Compound & Symmetry & Functional & Static dielectric constant \\
\hline
Li2(BH4)(InH2) & R-3 & ML-r2SCAN & 10 \\
orthorhombic dibismuth trimolybdenum dodecaoxide & Pbcn, No. 60 & ML-r2SCAN & 17 \\
monoclinic Al3 La1 O6 & C2/c, No. 15 & ML-r2SCAN & 11 \\
orthorhombic C2 Cs1 O6 Tl1 & Pmc21, No. 26 & ML-r2SCAN & 8 \\
trigonal Be6 Cd4 P10 Sr5 & P-3m1, No. 164 & ML-r2SCAN & 17 \\
trigonal Ba1 O6 Pa1 Ta1 & P312, No. 149 & ML-r²SCAN+U and HSE06 & 17 \\
orthorhombic K2 Li1 Mn1 O4 & Fddd, No. 70 & ML-r²SCAN+U and HSE06 & 9 \\
hexagonal Be1 F4 K1 Na1 & P63, No. 173 & ML-r2SCAN & 5.4 \\
cubic Ag1 Cr4 Ga1 S8 & F-43m, No. 216 & ML-HSE06+D3 & 10 \\
orthorhombic Ba6 Ge1 O18 Si2 Ti3 & Pmm2, No. 25 & ML-PBE0 & 24 \\
orthorhombic As4 H3 Rb3 & Cmc21, No. 36 & ML-HSEsol & 7 \\
orthorhombic Al6 P14 Si5 Zn3 & Cmmm, No. 65 & ML-r2SCAN & 11 \\
RaGe2P2 & P42mc & ML-r2SCAN & 17 \\
MnSeO4 & Pnma & ML-r²SCAN+U and HSE06 & 9 \\
cubic Cl6 Fr2 Na1 Y1 & Fm-3m, No. 225 & ML-r²SCAN and r²SCAN+rVV10 & 7 \\
orthorhombic Cl2 O6 Ra1 & Fdd2, No. 43 & ML-r²SCANh & 6.3 \\
triclinic Ca4 Cr1 K5 O13 Sb2 & P1, No. 1 & ML-r²SCAN+U & 11 \\
orthorhombic ordered Hg0.25Mg0.75Te & Pmn21, No. 31 & ML-r²SCAN and r²SCAN+rVV10 & 9 \\
orthorhombic F7 Ru1 Zn1 & P212121, No. 19 & ML-r²SCAN and r²SCAN+rVV10 & 7 \\
cubic Cd3 Ge3 O12 Sc2 & Ia-3d, No. 230 & ML-r2SCAN & 14 \\
monoclinic Bi1 Ge2 O6 V1 & C2/c, No. 15 & ML-r²SCAN+U and HSE06 & 17 \\
monoclinic Bi2 O6 Rb1 Sb1 & Cc, No. 9 & ML-r2SCAN & 23 \\
tetragonal Be1 Mg1 Se2 & P-4m2, No. 115 & ML-HSEsol & 7 \\
tetragonal Ag3 As2 Au1 S5 & I-42d, No. 122 & ML-r2SCAN & 13 \\
triclinic Cd2 Mg3 Te6 Zn1 & P1, No. 1 & ML-HSEsol & 9 \\
AlH4Br2N2ClO4 & Cm & ML-r²SCAN and r²SCAN+rVV10 & 5.8 \\
K2Zn2TeO6 & P2/m & ML-r2SCAN & 9 \\
trigonal Cu1 P1 S1 Zr1 & P3m1, No. 156 & ML-r²SCANh & 27 \\
orthorhombic Li1 O4 Pt1 V1 & Cmcm, No. 63 & ML-r²SCAN+U, with HSE06's ε∞ & 9 \\
monoclinic B1 N2 O3 P1 Th1 & P21/c, No. 14 & ML-PBEsol+U & 15 \\
orthorhombic cesium tetrabromoaluminate & Pnma, No. 62 & ML-r²SCAN and r²SCAN+rVV10 & 5.4 \\
trigonal Ag2 Dy3 Lu13 O31 V2 & P31, No. 144 & ML-r²SCAN and HSE06 & 20 \\